Machine-learning estimates, not calculations

estimated r2SCAN+rVV10 run on Rh(110)/GaP(111)A stack (remark: this method failed a lab check: work of separation) finished: work of separation W_sep = 3.75 J m⁻²
estimated r2SCAN+rVV10 run on FeRh(100)/LiZnN(100) stack (remark: this method failed a lab check: work of separation) finished: work of separation W_sep = 2.93 J m⁻²
estimated r2SCAN+rVV10 run on Li(110)/rutile-structured SiO₂(100) (remark: this method failed a lab check: a work of adhesion's change between two substrates) finished: work of separation W_sep = 1.06 J m⁻²
estimated r2SCAN+rVV10 run on P6/mmm ScB2(11-20) on Pnma BaI2(100) (remark: this method failed a lab check: work of separation) finished: work of separation W_sep = 0.55 J m⁻²
estimated r2SCAN+rVV10 run on P63/mmc Hf(0001) on Fd-3m NdMg2(111) finished: work of separation W_sep = 2.68 J m⁻²
estimated r2SCAN+rVV10 run on Cr(100)/BaBiO₃(111) stack (remark: this method failed a lab check: work of separation) finished: work of separation W_sep = 2.95 J m⁻²
estimated r2SCAN+rVV10 run on cubic ZnS(110)/MgF₂(110) stack finished: work of separation W_sep = 0.3 J m⁻²
estimated r2SCAN+rVV10 run on cubic ZnS(110)/AlGaN₂(100) [wurtzite (11-20)] stack finished: work of separation W_sep = 0.94 J m⁻²
estimated r2SCAN+rVV10 run on Fm-3m LiF(100) on Pca21 PtGeSe(010) finished: work of separation W_sep = 0.29 J m⁻²
estimated r2SCAN+rVV10 run on Zr₃Al₃C₅(0001)/ZrTe₃(001) stack finished: work of separation W_sep = 1.63 J m⁻²
estimated r2SCAN+rVV10 run on Pbam Ru5Si3(110) on R-3m NaInSe2(01-12) (remark: this method failed a lab check: work of separation) finished: work of separation W_sep = 1.47 J m⁻²
estimated r2SCAN+rVV10 run on MoP₂(111)/TiIr₃(100) stack finished: work of separation W_sep = 4.22 J m⁻²